{"compound": "MgCdGa4Se8", "space_group": "P-4", "method": "ML-r2SCANh", "electronic dielectric constant": 6.00}
{"compound": "AlGdCO", "space_group": "P63mc", "method": "ML-HSE06 hybrid DFT", "electronic dielectric constant": 6.79}
{"compound": "RhICl2", "space_group": "C2/m", "method": "ML-r2SCAN meta-GGA", "high-frequency dielectric constant ε_∞ (r2SCAN)": 6.00}
{"compound": "Ti(TeO3)2", "space_group": "P21/c", "method": "ML-r2SCAN meta-GGA", "high-frequency dielectric constant ε_∞ (r2SCAN)": 4.58}
{"compound": "GaLi3SiO5", "space_group": "Pna21", "method": "ML-r2SCAN meta-GGA", "high-frequency dielectric constant ε_∞ (r2SCAN)": 2.76}
{"compound": "sodium trisulfide (Na2S3)", "space_group": "Cmcm", "method": "ML-HSE06 hybrid DFT", "electronic dielectric constant": 4.13}
{"compound": "potassium metathiosilicate (K2SiS3)", "space_group": "C2/m", "method": "ML-HSE06 hybrid DFT", "electronic dielectric constant": 3.30}
{"compound": "Ag2SrS2", "space_group": "I41/amd", "method": "ML-HSE06 hybrid DFT", "electronic dielectric constant": 5.38}